formula  symmetry  case  theory  migration barrier [eV]
orthorhombic Ba2 O4 Si1  Pnma  Ba vacancy (V_Ba) diffusion, ion charge: 2, path: the easiest  ML-r2SCAN on a learned potential's paths  1.68
cubic ordered Mg₀.₇₅Cd₀.₂₅Se  P4̄3m  Cd hopping between interstitial positions, ion charge: 3, path: the easiest  ML-r2SCAN+rVV10 on a learned potential's paths  0.62
PrAl3C3  P-6m2  Pr migration by the interstitial mechanism, charge: 2, path: the easiest  ML-r2SCAN on a learned potential's paths  1.21
monoclinic Mg3 Os2 P2  C2/m  P hopping between interstitial positions, path: the easiest  ML-r2SCAN on a learned potential's paths  0.99
cubic Ca2 O4 Ti1  Fd3̄m  Ca vacancy (V_Ca) diffusion, ion charge: 2, path: the easiest  ML-HSE06 on a learned potential's paths  0.88
PbSn3Te4  Pm-3m  Te migration by the interstitial mechanism, path: the easiest  ML-r2SCAN+rVV10 on a learned potential's paths  0.14
monoclinic Ag1 Al3 P2 Te2  Cm  Ag hopping between interstitial positions, ion charge: 1, path: the easiest  ML-r2SCAN+rVV10 on a learned potential's paths  0.13
tetragonal Fe2 O1 S2  P4/nmm  O vacancy (V_O) diffusion, ion charge: -2, path: the easiest  ML-r2SCAN+rVV10 on a learned potential's paths  1.10